crystal  method  remark  static dielectric constant ε_0
amorphous Co57Ta43 oxynitride with 43% N  ML-r²SCAN  a learned potential made the glass  20.9